Within ML-DFT (r2SCAN), Rb2AuPbF6 in Fm-3m is found to have an ω_p of 2.07 eV. Ba3RhAs3 in P63, #173 was studied in ML-DFT (r2SCAN), where its ω_p equals 1.68 eV. Within ML-DFT (r2SCAN), Sr6Zn12Sn3Sb9As2 in P4/mmm, #123 is found to have an ω_p of 2.99 eV. Within ML-DFT (r2SCAN), SmPt3B in Pm-3m is found to have an ω_p of 3.55 eV. Ca2Rh4SiGa3 in P-4m2, #115 was studied in ML-DFT (r2SCAN), where its ω_p equals 3.91 eV. Within ML-DFT (r2SCAN), Li3Mg2AlCd2Pd4 in Cmmm, #65 is found to have an ω_p of 6.22 eV. Within ML-DFT (r2SCAN), Sc7ThN8 in I4/m, #87 is found to have an ω_p of 3.77 eV. Ti4CdN2 in Cmcm was studied in ML-DFT (r2SCAN), where its ω_p equals 2.93 eV. Sc4Co2Ni in R-3m was studied in ML-DFT (r2SCAN), where its ω_p equals 3.15 eV. SrYZn in P21/c, #14 was studied in ML-DFT (r2SCAN), where its ω_p equals 1.76 eV. Ba2Zn3Cu2Pd3Au2 in R-3m, #166 was studied in ML-DFT (r2SCAN), where its ω_p equals 4.61 eV. Ba6Ca3Y2Zn4Si8Pd9 in P4/mmm, #123 was studied in ML-DFT (r2SCAN), where its ω_p equals 2.99 eV. Within ML-DFT (r2SCAN), LaMn2Si2 in P4/nmm, #129 is found to have an ω_p of 1.91 eV. Within ML-r²SCAN+rVV10, Ba5Mg2CuAs2Pt2 in P1, #1 is found to have an ω_p of 1.64 eV. BiMnTe in Pmn21, #31 was studied in ML-DFT (r2SCAN), where its ω_p equals 2.56 eV. Ba8PdPt4 in Cm, #8 was studied in ML-DFT (r2SCAN), where its ω_p equals 1.75 eV.